A fitted model's guesses (not simulated directly).

## rhombohedral CuNbO3 (R-3, no. 148)
ML-r²SCAN results
direction-averaged coefficient of linear thermal expansion (CLTE) at 300 K: 12.3 ppm/°C

## monoclinic TiBi2B7AsO17 (C2, no. 5)
ML-r2SCAN, quasi-harmonic to first order results
mean linear thermal expansion coefficient at 300 K from r2SCAN: 4.7 ppm/°C

## rhombohedral Zr2Ta3Ti3B16 (R3m, no. 160)
ML-r2SCAN, quasi-harmonic to first order results
mean linear thermal expansion coefficient at 300 K from r2SCAN: 5.5 ppm/°C

## tetragonal K2BaGe3S2O5 (P-4m2, no. 115)
ML-r²SCAN results
direction-averaged coefficient of linear thermal expansion (CLTE) at 300 K: 16.9 ppm/°C

## orthorhombic W2MnB2 (Cmmm, no. 65)
ML-r2SCAN, quasi-harmonic to first order results
mean linear thermal expansion coefficient at 300 K from r2SCAN: 5.7 ppm/°C

## monoclinic GaAs4O9 (P2/c, no. 13)
ML-r2SCAN, quasi-harmonic to first order results
mean linear thermal expansion coefficient at 300 K from r2SCAN: 9.1 ppm/°C

## cubic K2NaErF6 (Fm-3m, no. 225)
ML-r2SCAN, quasi-harmonic to first order results
mean linear thermal expansion coefficient at 300 K from r2SCAN: 28.9 ppm/°C

## hexagonal bismuth orthoborate (P63/m, no. 176)
ML-r2SCAN, quasi-harmonic to first order results
mean linear thermal expansion coefficient at 300 K from r2SCAN: 7.6 ppm/°C